Q: What does ML-r²SCAN+rVV10 give for KAlF4(001) grown on PdCu3(111) (remark: this method failed a lab check)?
A: The work of separation W_sep is 0.28 J/m2.

Q: What does ML-r²SCAN+rVV10 give for CdTe(110) grown on Cu3TaS4(110), coincidence cell 2 (remark: this method failed a lab check)?
A: The work of separation W_sep is 0.52 J/m2.

Q: What does ML-r²SCAN+rVV10 give for SrF2(111) grown on PtS(110) (remark: this method failed a lab check)?
A: The work of separation W_sep is 0.65 J/m2.

Task: estimate the ML-r²SCAN+rVV10 result for Cr(100) grown on TaMoN(001) (remark: this method failed a lab check).
Answer: work of separation W_sep 3.62 J/m2

Q: What does ML-r²SCAN+rVV10 give for NbGa3(112) grown on Sr2TiO4(001) (remark: this method failed a lab check)?
A: The work of separation W_sep is 1.10 J/m2.

Q: What does ML-r²SCAN+rVV10 give for hexagonal BN(0001) grown on CaO(100) (remark: this method failed a lab check)?
A: The work of separation W_sep is 0.38 J/m2.

Q: What does ML-r²SCAN+rVV10 give for TaAs(001) grown on Ti(10-10) (remark: this method failed a lab check)?
A: The work of separation W_sep is 4.96 J/m2.

Task: estimate the ML-r²SCAN+rVV10 result for MgO2H2(0001) grown on La2Zr2O7(110) (remark: this method failed a lab check).
Answer: work of separation W_sep 0.69 J/m2

Task: estimate the ML-r²SCAN+rVV10 result for SiC2N4(100) grown on hexagonal MoS2(0001) (remark: this method failed a lab check).
Answer: work of separation W_sep 0.19 J/m2

Task: estimate the ML-r²SCAN+rVV10 result for Fd-3m Bi2Ir2O7(111) on P63/mmc Na3Sb(0001) (remark: this method failed a lab check).
Answer: work of separation W_sep 1.38 J/m2

Q: What does ML-r²SCAN+rVV10 give for HfW2(110) grown on LaMg2(111) (remark: this method failed a lab check)?
A: The work of separation W_sep is 3.25 J/m2.

Q: What does ML-r²SCAN+rVV10 give for Th(111) grown on Ga2Te5(101) (remark: this method failed a lab check)?
A: The work of separation W_sep is 2.24 J/m2.

Q: What does ML-r²SCAN+rVV10 give for MgGeAs2(100) grown on Mg4Ta2O9(0001) (remark: this method failed a lab check)?
A: The work of separation W_sep is 0.88 J/m2.

Q: What does ML-r²SCAN+rVV10 give for NiAl(110) grown on Sr3GaN3(10-11) (remark: this method failed a lab check)?
A: The work of separation W_sep is 1.54 J/m2.

Q: What does ML-r²SCAN+rVV10 give for hexagonal C(0001) grown on hexagonal Co(0001) (remark: this method failed a lab check)?
A: The work of separation W_sep is 0.66 J/m2.

Task: estimate the ML-r²SCAN+rVV10 result for CoSi(100) grown on Sb(0001), coincidence cell 2 (remark: this method failed a lab check).
Answer: work of separation W_sep 1.25 J/m2